Estimates for ideal, clean interfaces

[ML-predicted r2SCAN+rVV10] Pm-3m MgAg(100) with a Pm-3n Mo3Ge(100) overlayer: work of separation per unit area = 2.6 J m⁻²
[ML-predicted r2SCAN+rVV10] Pm-3m PdCu3(110) with a P4/mmm CoPt(001) overlayer: work of separation per unit area = 3.8 J m⁻²
[ML-predicted r2SCAN+rVV10] P63/mmc Ta4AlC3(0001) with a Pnma Ru2Si(010) overlayer: work of separation per unit area = 5.4 J m⁻²
[ML-predicted r2SCAN+rVV10] Pnma LaGaO3(110) with a P63/mmc ZrNi3(0001) overlayer (remark: this method failed a lab check: work of separation): work of separation per unit area = 2.3 J m⁻²
[ML-predicted r2SCAN+rVV10] Pm-3n Nb3Sn(111) with a Fd-3m Bi2Ru2O7(111) overlayer: work of separation per unit area = 4.5 J m⁻²
[ML-predicted r2SCAN+rVV10] P42/mnm TaO2(100) on I4/mcm Mo5Si3(110): work of separation per unit area = 2.2 J m⁻²
[ML-predicted r2SCAN+rVV10] Pmmn TaNi3(100) with a P6/mmm HfB2(10-11) overlayer: work of separation per unit area = 4.4 J m⁻²
[ML-predicted r2SCAN+rVV10] F-43m ZnTe(110) with a R-3m KNdS2(10-14) overlayer: work of separation per unit area = 0.4 J m⁻²
[ML-predicted r2SCAN+rVV10] I41/a HfGeO4(112) with a Pm-3m MgPd(110) overlayer (remark: this method failed a lab check: work of separation): work of separation per unit area = 2 J m⁻²
[ML-predicted r2SCAN+rVV10] Pm-3m BaSnO3(110) with a Fd-3m NdMg2(100) overlayer (remark: this method failed a lab check: work of separation): work of separation per unit area = 3 J m⁻²
[ML-predicted r2SCAN+rVV10] Zr(0001) on CeO2(110) (fluorite structure) (remark: this method failed a lab check: a work of adhesion's change between two substrates): interface separation energy = 3.6 J m⁻²
[ML-predicted r2SCAN+rVV10] P6/mmm YCo5(0001) with an I4/mcm Ta2Si(112) overlayer: work of separation per unit area = 5.5 J m⁻²
[ML-predicted r2SCAN+rVV10] Amm2 BaTiO3(010) with a Pm-3n V3Sn(110) overlayer (remark: this method failed a lab check: work of separation): work of separation per unit area = 2.5 J m⁻²
[ML-predicted r2SCAN+rVV10] Cmcm YSi(010) on F-43m ZnSe(110) (remark: this method failed a lab check: work of separation): work of separation per unit area = 1.1 J m⁻²
[ML-predicted r2SCAN+rVV10] Fm-3m VN(100) with a P-3m1 Sc2C(0001) overlayer: work of separation per unit area = 3.2 J m⁻²
[ML-predicted r2SCAN+rVV10] I4/mcm CuAl2(101) with a P4/mmm FePt(101) overlayer: work of separation per unit area = 3.5 J m⁻²
[ML-predicted r2SCAN+rVV10] Pm-3m ZrRu(100) with a P63/mmc Cd(10-10) overlayer: work of separation per unit area = 3.3 J m⁻²
[ML-predicted r2SCAN+rVV10] Fm-3m Ag(111) with a P42/mnm V8N(100) overlayer: work of separation per unit area = 3.1 J m⁻²
[ML-predicted r2SCAN+rVV10] Fm-3m Rb2PbCl6(110) with a R-3m CuGaO2(11-20) overlayer: work of separation per unit area = 0.7 J m⁻²
[ML-predicted r2SCAN+rVV10] C2/m TaSb2(001) on Pnma SrCaSi(100) (remark: this method failed a lab check: work of separation): work of separation per unit area = 1.8 J m⁻²
[ML-predicted r2SCAN+rVV10] Pm-3m Ba3SnO(100) with a Pm-3m LaMg(100) overlayer: work of separation per unit area = 1.5 J m⁻²
[ML-predicted r2SCAN+rVV10] Pb(111) on RuB2(210) (ruthenium diboride structure) (remark: this method has passed no lab check, and failed one on pairs that react): interface separation energy = 1.6 J m⁻²
[ML-predicted r2SCAN+rVV10] Fm-3m NiSi2(111) with a P4/mmm NbRu(110) overlayer: work of separation per unit area = 3.9 J m⁻²
[ML-predicted r2SCAN+rVV10] R-3m Sr2NBr(10-14) with a Pnma Sb2Se3(101) overlayer: work of separation per unit area = 0.7 J m⁻²